Machine-learning estimates

compound, symmetry, case, theory, remark, result
SnSb₂S₃O₃, C2/c, Te dopant on a Sb site, ML-DD-RSH-CAM, further charges may be stable, transition level above valence band (+1/0) 1.71 eV
Sr₃GeS₄, Pmn2₁, -, ML-r²SCAN, -, static dielectric constant 21.9
ReO₃ on a Ge(100) substrate, -, -, ML-r2SCAN with HSE06 band edges, this method failed a lab check, electron barrier 0.54 eV
InSb7Se12, C2/m, "Sn on In's site, in the growth that favours it most", ML-r2SCAN+rVV10 with HSE06 band edges, further charges may be stable, formation energy with Fermi level in mid gap 0.04 eV
Cs₁₁CdTe₂As₁₅, P-1, -, ML-r2SCAN+rVV10, -, shear modulus 5.9 GPa
Sr2Ga3IrRh3W, P4/nmm, (001) surface, ML-r²SCAN, -, surface energy 0.61 J/m²
film of Rh(110) on AgAlSe₂(101), -, -, ML-r2SCAN+rVV10, this method failed a lab check, work of separation 2.18 J/m²
Pb(CO₃)₂, Pa-3, "neutral vacancy on the Pb sublattice, Pb-rich", ML-r²SCAN, -, formation energy 7.47 eV